These calculated values have been blurred a little, so none is exact

| crystal | space group | system | theory | remark | result |
|---|---|---|---|---|---|
| 4H-SiC | P63mc | B on Si's site next to a vacancy of Si | approximate DFT-HSE06 | B_Si–v_Si can rearrange into a lower defect; v_Si can rearrange into a lower defect | pairing energy (EF = Ev + Eg/2, positive means attraction) 0.23 eV |
| monoclinic hafnia | - | fluorine substituting for oxygen adjacent to interstitial nitrogen | approximate DFT-HSE06 | F_O–N_i can rearrange into a lower defect; N_i can rearrange into a lower defect | pairing energy (neutral pair from neutral constituents, positive means attraction) 3.45 eV |